Neural-network predictions for materials that may not exist (not calculations).

[ML-DFT (r2SCAN)] ordered Ge0.5Si0.5Se2 (space group I-4): CBM effective mass = 0.68 mₑ
[ML-r2SCAN+U+rVV10] rubidium calcium manganese bromide RbCaMnBr5 (space group C2/c): CBM effective mass = 0.52 mₑ
[ML-DFT (r2SCAN)] Sr2Se3 (space group Pnma): CBM effective mass = 0.44 mₑ
[ML-r2SCAN+U] lanthanum platinum oxide LaPtO3 (space group P21/m): CBM effective mass = 3.2 mₑ
[ML-DFT (r2SCAN)] Mg5Zn5Sn2Pt3O20 (space group P-1): CBM effective mass = 0.70 mₑ
[ML-DFT (r2SCAN)] Ca2Hf4MgV2O16 (space group P-1): CBM effective mass = 15.9 mₑ
[ML-r2SCAN, without spin-orbit coupling, over all directions] calcium yttrium selenide CaY2Se4 (space group I-42d): CBM effective mass = 0.79 mₑ
[ML-DFT (r2SCAN)] Ba2ZnB2S6 (space group C2/m): CBM effective mass = 0.71 mₑ
[ML-r2SCAN+U] Sb2Si3O9 (space group P-1): CBM effective mass = 1.63 mₑ
[ML-DFT (r2SCAN)] Zn4Sb2O9 (space group P21): CBM effective mass = 0.264 mₑ
[ML-r2SCAN+rVV10] P9H4FeN2O4 (space group P21/c): CBM effective mass = 14.0 mₑ
[ML-DFT (r2SCAN)] RbScP2O7 (space group P21/c): CBM effective mass = 11.3 mₑ
[ML-r2SCAN+rVV10] cesium sodium tungsten sulfide Cs3NaW2S8 (space group P-3m1): CBM effective mass = 1.67 mₑ
[ML-r2SCAN+rVV10] rubidium europium chloride RbEuCl3 (space group R3c): CBM effective mass = 0.45 mₑ
[ML-r2SCAN+rVV10] aluminum selenide Al7Se10 (space group R32): CBM effective mass = 0.86 mₑ
[ML-DFT (r2SCAN)] MnAu2F8 (space group I422): CBM effective mass = 2.02 mₑ
[ML-r2SCAN+rVV10] MgGa2S4 (space group Cccm): CBM effective mass = 0.40 mₑ
[ML-DFT (r2SCAN)] platinum titanium hafnium oxide PtTiHfO6 (space group P-1): CBM effective mass = 1.27 mₑ
[ML-r2SCAN+U] calcium strontium molybdenum oxide Ca2SrMoO6 (space group P21/c): CBM effective mass = 1.44 mₑ
[ML-DFT (r2SCAN)] bismuth tin fluoride BiSnF7 (space group P21): CBM effective mass = 0.88 mₑ
[ML-HSE06 with spin-orbit coupling where it matters, over all directions] aluminium vanadate (space group C2221): CBM effective mass = 3.5 mₑ
[ML-r2SCAN+U] calcium nickel manganese oxide Ca6NiMnO8 (space group P4/mmm): CBM effective mass = 3.2 mₑ
[ML-r2SCAN+U] Ba4Mn8SnSe12O40 (space group P21/c): CBM effective mass = 6.1 mₑ
[ML-r2SCAN+rVV10] CsRbK2I4 (space group P21/c): CBM effective mass = 0.36 mₑ
[ML-r2SCAN+rVV10] C10H7BrN2O2 (space group P-1): CBM effective mass = 6.4 mₑ
[ML-r2SCAN+rVV10] C2H10N2O12S4Cd3 (space group C2/c): CBM effective mass = 1.32 mₑ
[ML-DFT (r2SCAN)] cobalt tin fluoride CoSnF4 (space group Pccn): CBM effective mass = 2.9 mₑ
[ML-DFT (r2SCAN)] lithium actinium silver oxide LiAc2AgO4 (space group P21): CBM effective mass = 0.78 mₑ
[ML-DFT (r2SCAN)] NaYb(CO3)F2 (space group P-1): CBM effective mass = 44 mₑ
[ML-r2SCAN+U] NV5O10 (space group P1): CBM effective mass = 4.8 mₑ
[ML-r2SCAN+rVV10] Cs2AsTe3 (space group I-4): CBM effective mass = 0.75 mₑ
[ML-DFT (r2SCAN)] NaAlO2 (space group R3m): CBM effective mass = 0.42 mₑ